Q: What does ML-r2SCAN give for the (10-14) surface of NASICON-type BaTi4(PO4)6 (from the bulk band edges)?
A: The ionization potential is 7.83 eV.

Q: What does ML-HSE06 give for Si on Ra's site in RaAu2SnS4 (space group I222) (remark: further charges may be stable)?
A: The transition level above valence band (+1/0) is 0.32 eV.